Estimated by a model fitted to DFT

Calculations on Pm-3m HfRu(100) on Im-3m Ta(100) with ML-estimated r2SCAN+rVV10 yield a W_sep of 6.8 J/m^2.
With ML-estimated r2SCAN+rVV10, we obtain for the InSe(0001) (P-6m2)/cubic BaF2(111) interface a W_sep of 0.22 J/m^2.
Calculations on the cubic HfC(100)/cubic NaCl(110) interface with ML-estimated r2SCAN+rVV10 (remark: this method failed a lab check: work of separation) yield a W_sep of 0.54 J/m^2.
Calculations on Ga(010) on Pd-ended PdCoO2(0001) (delafossite structure) with ML-estimated r2SCAN+rVV10 (remark: this method has passed no lab check, and failed one on pairs that react) yield a W_sep of 4.11 J/m^2.
With ML-estimated r2SCAN+rVV10, we obtain for the tetragonal Ni2B(101)/monoclinic In2Ge2O7(010) interface (remark: this method failed a lab check: work of separation) a W_sep of 1.81 J/m^2.
With ML-estimated r2SCAN+rVV10, we obtain for Ni(111) on SrMoO4(112) (remark: this method failed a lab check: a work of adhesion's change between two substrates) a W_sep of 0.88 J/m^2.
Calculations on Fd-3m MgCu2(100) on P41212 SiO2(001) with ML-estimated r2SCAN+rVV10 (remark: this method failed a lab check: work of separation) yield a W_sep of 2.99 J/m^2.
Calculations on the monoclinic NbSe3(001)/tetragonal AgTaF6(001) interface with ML-estimated r2SCAN+rVV10 (remark: this method failed a lab check: work of separation) yield a W_sep of 0.48 J/m^2.
With ML-estimated r2SCAN+rVV10, we obtain for P4/mmm TaRu(111) on P6/mmm TaB2(10-11) a W_sep of 4.03 J/m^2.
Calculations on R-3c Ni3C(11-23) on Pm-3m HoTl(110) with ML-estimated r2SCAN+rVV10 yield a W_sep of 3.33 J/m^2.
With ML-estimated r2SCAN+rVV10, we obtain for the tetragonal Mo5Si3(110)/cubic Ca(110) interface a W_sep of 2.31 J/m^2.
Calculations on Sr(111) on MgF2(110) (rutile structure) with ML-estimated r2SCAN+rVV10 (remark: this method failed a lab check: a work of adhesion's change between two substrates) yield a W_sep of 0.51 J/m^2.
Calculations on the orthorhombic Mg2SiO4(101)/monoclinic YNbO4(010) interface with ML-estimated r2SCAN+rVV10 yield a W_sep of 0.99 J/m^2.
Calculations on Pm-3m ThRh3(110) on I4/mcm Cr5B3(101) with ML-estimated r2SCAN+rVV10 yield a W_sep of 5.25 J/m^2.
With ML-estimated r2SCAN+rVV10, we obtain for Cu(001) on ZnWO4(010) (remark: this method failed a lab check: a work of adhesion's change between two substrates) a W_sep of 0.92 J/m^2.
Calculations on the rhombohedral NiS(11-20)/hexagonal PbI2(0001) interface with ML-estimated r2SCAN+rVV10 (remark: this method failed a lab check: work of separation) yield a W_sep of 0.27 J/m^2.